a MgS₀.₄₃₇₅Se₀.₅Te₀.₀₆₂₅/GaP heterostructure, coherently strained to (001)-oriented InP was studied in ML-HSE06 + SOC (remark: this method failed a lab check), where its hole barrier from the first layer into the second equals -1.41 eV.
an InAs/In₀.₈₇₅Al₀.₁₂₅As₀.₁₈₇₅Sb₀.₈₁₂₅ heterostructure, coherently strained to (110)-oriented In₀.₄₉Ga₀.₅₁As was studied in ML-HSE06 + SOC (remark: this method failed a lab check), where its hole barrier from the first layer into the second equals -0.82 eV.
Within ML-HSE06 + SOC, an In₀.₃₁₂₅Ga₀.₆₈₇₅As₀.₇₅Sb₀.₂₅/MgS heterostructure, coherently strained to (001)-oriented Zn₀.₃₇₅Cd₀.₆₂₅Se (remark: this method failed a lab check) is found to have a hole barrier from the first layer into the second of 2.41 eV.
an AlGaAs (12.5% Al)/AlGaP (87.5% Al) heterostructure, coherently strained to (001)-oriented GaAs was studied in ML-HSE06 + SOC (remark: this method failed a lab check), where its hole barrier from the first layer into the second equals 0.77 eV.
an In₀.₇₅Ga₀.₂₅As₀.₅Sb₀.₅/In₀.₅Al₀.₃₁₂₅Ga₀.₁₈₇₅As heterostructure, coherently strained to (110)-oriented GaSb was studied in ML-HSE06 + SOC (remark: this method failed a lab check), where its hole barrier from the first layer into the second equals 0.46 eV.
Within ML-HSE06 + SOC, Ge/GaAs0.8125P0.1875 on GaAs(001) (remark: this method failed a lab check) is found to have a hole barrier from the first layer into the second of 0.62 eV.
Within ML-HSE06 + SOC, a SiGe (96.875% Ge)/SiSn (12.5% Sn) heterostructure, coherently strained to (001)-oriented Si₀.₁₈₇₅Ge₀.₈₁₂₅ (remark: this method failed a lab check) is found to have a hole barrier from the first layer into the second of 0.45 eV.
an InGaSb (18.75% In)/Hg₀.₃₁₂₅Zn₀.₆₈₇₅S₀.₅Se₀.₁₂₅Te₀.₃₇₅ heterostructure, coherently strained to (001)-oriented InP was studied in ML-HSE06 + SOC (remark: this method failed a lab check), where its hole barrier from the first layer into the second equals 1.22 eV.